Machine-learning estimates, not calculations

With ML-HSE06, we obtain for Ga on Zr's site next to W on Zr's site in monoclinic ZrO2 (space group P21/c) a pairing energy (positive = bound) for neutral pair from neutral constituents of 3.14 eV. With estimated HSE06, we obtain for an Ag dopant on a Ga site paired with a Sn dopant on a Ga site (AgGa–SnGa) in zinc blende GaAs a pairing energy (positive = bound) for neutral pair from neutral constituents of 1.45 eV. Calculations on Cr_i migration in cuprite Cu2O (+3 charge state) with surrogate r2SCAN yield a migration barrier of 0.77 eV. With ML-predicted HSE06, we obtain for a F dopant on an O site paired with a N interstitial (F_O–N_i) in wurtzite ZnO a pairing energy (positive = bound) for neutral pair from neutral constituents of 1.88 eV. With ML-estimated HSE06, we obtain for an In dopant on a La site paired with a Ta dopant on a La site (InLa–TaLa) in hexagonal La2O3 (space group P-3m1) (remark: shallow levels aren't counted) a (-2/-4) level relative to the valence band maximum of 5.19 eV. With ML-predicted HSE06, we obtain for a C dopant on a Hf site paired with a Si dopant on an O site (CHf–SiO) in monoclinic HfO2 (space group P2_1/c) (remark: shallow levels aren't counted) a (0/-2) level relative to the valence band maximum of 3.51 eV. Calculations on Ge on Si's site next to Pt on Si's site in diamond cubic Si (space group Fd-3m) with ML-HSE06 (remark: shallow levels aren't counted) yield a (+1/0) level relative to the valence band maximum of 0.34 eV. Calculations on a Mo dopant on a Ga site paired with a Zn dopant on a Ga site (MoGa–ZnGa) in beta-Ga2O3 (space group C2/m) with ML-HSE06 yield a pairing energy (positive = bound) for (Mo_Ga-Zn_Ga)^{+1} formed from Mo_Ga^{+2} + Zn_Ga^{-1} of 0.92 eV.